Machine-learning estimates for known or invented materials

[ML-r2SCAN+rVV10] bilayer ReSeS (remark: this method failed a lab check): work of separation = 0.33 J m⁻²
[ML-r2SCAN+rVV10] bilayer SnAl₂Se₄ (remark: this method failed a lab check): work of separation = 0.29 J m⁻²
[ML-r2SCAN+rVV10] bilayer NbFeTe3 (remark: this method failed a lab check): work of separation = 0.34 J m⁻²
[ML-r2SCAN+rVV10] bilayer NiSe₂Br (remark: this method failed a lab check): work of separation = 0.32 J m⁻²
[ML-r2SCAN+rVV10] bilayer HfSe₃ (remark: this method failed a lab check): work of separation = 0.34 J m⁻²
[ML-r2SCAN+rVV10] bilayer Al₂NiS₆ (remark: this method failed a lab check): work of separation = 0.33 J m⁻²
[ML-r2SCAN+rVV10] bilayer CdC₄H₂O₄(H₂O)₂ (remark: this method failed a lab check): work of separation = 0.58 J m⁻²
[ML-r2SCAN+rVV10] bilayer ErOBr (remark: this method failed a lab check): work of separation = 0.27 J m⁻²
[ML-r2SCAN+rVV10] bilayer TlZrTe₃ (remark: this method failed a lab check): work of separation = 0.34 J m⁻²
[ML-r2SCAN+rVV10] bilayer Li2Hf(OH)6 (remark: this method failed a lab check): work of separation = 0.50 J m⁻²
[ML-r2SCAN+rVV10] bilayer Nb₂PdSe₆ (remark: this method failed a lab check): work of separation = 0.35 J m⁻²
[ML-r2SCAN+rVV10] bilayer YTe₃ (remark: this method failed a lab check): work of separation = 0.38 J m⁻²
[ML-r2SCAN+rVV10] bilayer GaPbTe (remark: this method failed a lab check): work of separation = 0.26 J m⁻²
[ML-r2SCAN+rVV10] bilayer YSe3 (remark: this method failed a lab check): work of separation = 0.37 J m⁻²
[ML-r2SCAN+rVV10] bilayer V2O5 (remark: this method failed a lab check): work of separation = 0.43 J m⁻²
[ML-r2SCAN+rVV10] bilayer InOBr (remark: this method failed a lab check): work of separation = 0.21 J m⁻²
[ML-r2SCAN+rVV10] bilayer BaSb2F12 (remark: this method failed a lab check): work of separation = 0.28 J m⁻²
[ML-r2SCAN+rVV10] bilayer ZnPSe3 (remark: this method failed a lab check): work of separation = 0.26 J m⁻²
[ML-r2SCAN+rVV10] bilayer Pt₃Te₄ (remark: this method failed a lab check): work of separation = 0.63 J m⁻²
[ML-r2SCAN+rVV10] bilayer As₂BrSe₄ (remark: this method failed a lab check): work of separation = 0.28 J m⁻²
[ML-r2SCAN+rVV10] bilayer YGaI (remark: this method failed a lab check): work of separation = 0.24 J m⁻²
[ML-r2SCAN+rVV10] bilayer MnGeTe3 (remark: this method failed a lab check): work of separation = 0.33 J m⁻²
[ML-r2SCAN+rVV10] bilayer TaSe2 (group 160) (remark: this method failed a lab check): work of separation = 0.36 J m⁻²
[ML-r2SCAN+rVV10] bilayer Sb₂Se₃ (remark: this method failed a lab check): work of separation = 0.30 J m⁻²
[ML-r2SCAN+rVV10] bilayer ThTe₂Se₂ (remark: this method failed a lab check): work of separation = 0.29 J m⁻²
[ML-r2SCAN+rVV10] bilayer CrPS₄ (remark: this method failed a lab check): work of separation = 0.25 J m⁻²
[ML-r2SCAN+rVV10] bilayer CuC2Se2O6F6 (remark: this method failed a lab check): work of separation = 0.20 J m⁻²
[ML-r2SCAN+rVV10] bilayer ZrTe₅ (remark: this method failed a lab check): work of separation = 0.27 J m⁻²
[ML-r2SCAN+rVV10] bilayer AuLiCl₄ (remark: this method failed a lab check): work of separation = 0.21 J m⁻²
[ML-r2SCAN+rVV10] bilayer Nb2AgS4 (remark: this method failed a lab check): work of separation = 0.41 J m⁻²
[ML-r2SCAN+rVV10] bilayer NbOBr₂ (remark: this method failed a lab check): work of separation = 0.23 J m⁻²